Surrogate-model predictions (not calculations).

[ML-r2SCAN] FrAgF₃ in I4/mcm: bulk over shear modulus = 2.27
[ML-r2SCAN+U] SrWO₃F₂ in Cmcm: bulk over shear modulus = 2.16
[ML-r2SCAN] SrAg5Al2 in Immm: bulk over shear modulus = 3.11
[ML-r2SCAN] Sr2Ge3 in P21/m: bulk over shear modulus = 1.53
[ML-r2SCAN+U] TlYNi2O7 in Imma: bulk over shear modulus = 1.91
[ML-r2SCAN+U] Ag₄ZnF₇ in P-1: bulk over shear modulus = 4.20
[ML-r2SCAN+rVV10] Mg₆Ge₂Si in Immm: bulk over shear modulus = 1.133
[ML-r2SCAN+rVV10] Mg₃GeSbN₅ in P2₁: bulk over shear modulus = 1.87
[ML-r2SCAN] La9Ga4 in I4/m: bulk over shear modulus = 2.55
[ML-r2SCAN] Fe₄CoB₃ in Cmcm: bulk over shear modulus = 1.73
[ML-r2SCAN] Ba₂Eu₂MgCoN₄ in I4/mmm: bulk over shear modulus = 2.06
[ML-r2SCAN] Sc₃Mg₄Al in Immm: bulk over shear modulus = 1.59
[ML-r2SCAN] Nb₂Co₃Rh₃ in Pmmm: bulk over shear modulus = 2.05
[ML-r2SCAN] Ge₂Co₃Zn in P4/mmm: bulk over shear modulus = 2.51
[ML-r2SCAN] Ti₈Mn₇ZnF₂₈ in P-4b2: bulk over shear modulus = 3.25
[ML-r2SCAN] Hf3Si2Ge2W2 in P-1: bulk over shear modulus = 1.77